Estimates, from a fitted model

Columns: ML-estimated coefficient of thermal conductivity [W/(m K)]; ML-estimated Debye temperature [K]; ML-estimated mean atomic volume [Å³]; ML-estimated incompressibility [GPa]; ML-estimated highest zone-centre phonon frequency [cm⁻¹]
AlGa5As6 | 11.8 343 23 75 360
Sn0.04Pb0.96O2 | 10.1 314 13.7 147 670
InGa6Sb3As4 | 5.1 282 26 65 260
PrSbS2O | 1.71 250 21 60 490
Ba0.1Sr0.9SnO3 | 3.52 514 13.2 165 760
SrGa2Sb2 | 3.18 236 29 49.5 220
TlTiI3 | 0.433 112 36 16.6 240
ZnGa2GeS6 | 2.12 307 21 44.6 430
P-3m1 BaBe2P2 | 4.53 438 18.5 66 560
MgGeP2 (magnesium germanium diphosphide) | 21.5 400 22 71 400
K9AlTe6 | 0.72 151 40 16.4 260
Zn0.41Hg0.59Te | 1.01 161 31 44.1 180
Ca11Cd6Sb12 | 1.20 236 29 41.6 200
YPdAs | 2.38 285 19.3 108 210
MnNi1.24Cu0.76Sb | 19.2 238 14.3 106 220
Be0.2Cd0.8SnAs2 | 2.77 241 26 61 450